compound & space group & system & method & result \\
\hline
monoclinic BaAl2O4(2 0 -1) & P21 & - & an ML model of the study of adsorption in HSE06+D4 (starting from r2SCAN's structures) & F adsorption energy (HSE06+D4) -0.40 eV \\
cubic Ca3As(1 1 1) & Pm-3m & - & ML-DFT (r2SCAN) & E_ads(F) from r2SCAN -3.39 eV \\
hexagonal LaPt3Zn2(10-11) & P6/mmm & - & ML-RPBE & RPBE adsorption energy of O -0.54 eV \\
rhombohedral NiTe8PdPt2(11-23) & R-3 & - & ML-BEEF-vdW, on RPBE's structures & E_ads of CO (BEEF-vdW) -0.56 eV \\
Ca3Zr9Al4Fe3 & P2/m & (110) surface & ML-RPBE & RPBE adsorption energy of Cl -2.56 eV \\
trigonal Ba2CaO3(10-12) & P-3m1 & - & ML-RPBE & RPBE adsorption energy of H 0.32 eV \\
Mg2P6Pd2Ru5 & Cmmm & (010) surface & ML-DFT (r2SCAN) & E_ads(H) from r2SCAN -0.26 eV \\
orthorhombic CaAl7Cu7(2 1 0) & Pnma & - & an ML model of the study of adsorption in HSE06+D4 (starting from r2SCAN's structures) & O adsorption energy (HSE06+D4) -1.86 eV \\